Machine-learning estimates, not calculations

{"formula": "Ti₅Se₄(100)/Rb₂SnCl₆(111)", "xc": "estimated r2SCAN+rVV10", "remark": "this method failed a lab check: work of separation", "ideal work of separation [J m-2]": 0.48}
{"formula": "MgI₂(0001)/NaBr(100)", "xc": "estimated r2SCAN+rVV10", "ideal work of separation [J m-2]": 0.15}
{"formula": "body-centered cubic W(100)/Na(100)", "xc": "estimated r2SCAN+rVV10", "ideal work of separation [J m-2]": 1.27}
{"formula": "Sr₃Ti₂O₇(001)/tetragonal GeO₂(100)", "xc": "estimated r2SCAN+rVV10", "ideal work of separation [J m-2]": 0.58}
{"formula": "TiRu(111)/TbHg(111)", "xc": "estimated r2SCAN+rVV10", "ideal work of separation [J m-2]": 3.62}
{"formula": "Ni₂Ge(100)/NbTe₂(10-1)", "xc": "estimated r2SCAN+rVV10", "ideal work of separation [J m-2]": 1.14}
{"formula": "Re(0001)/β-Co(110)", "xc": "estimated r2SCAN+rVV10", "ideal work of separation [J m-2]": 4.8}
{"formula": "Imm2 Cu2GeTe3(010) on Pm-3n Mo3Ga(100)", "xc": "estimated r2SCAN+rVV10", "ideal work of separation [J m-2]": 2.64}
{"formula": "RuAl(110) on YVO4(100) (zircon structure)", "xc": "estimated r2SCAN+rVV10", "remark": "this method failed a lab check: a work of adhesion's change between two substrates", "ideal work of separation [J m-2]": 0.95}
{"formula": "NiAl(110)/Nb₄O₅(100)", "xc": "estimated r2SCAN+rVV10", "ideal work of separation [J m-2]": 2.76}
{"formula": "Pd(110)/Ta(100)", "xc": "estimated r2SCAN+rVV10", "ideal work of separation [J m-2]": 5.23}
{"formula": "Cr₅B₃(112)/TiAl₃(001)", "xc": "estimated r2SCAN+rVV10", "ideal work of separation [J m-2]": 4.38}
{"formula": "Pd(100)/Ti₈C₅(01-12)", "xc": "estimated r2SCAN+rVV10", "ideal work of separation [J m-2]": 4.09}
{"formula": "NdHg(110)/ZrSiO₄(100)", "xc": "estimated r2SCAN+rVV10", "remark": "this method failed a lab check: work of separation", "ideal work of separation [J m-2]": 1.3}
{"formula": "Pm-3n Mo3Ga(100) on Pnma TiSi(110)", "xc": "estimated r2SCAN+rVV10", "ideal work of separation [J m-2]": 4.49}
{"formula": "LaCuO₂(01-12)/Cu₂CdGeS₄(010)", "xc": "estimated r2SCAN+rVV10", "ideal work of separation [J m-2]": 0.71}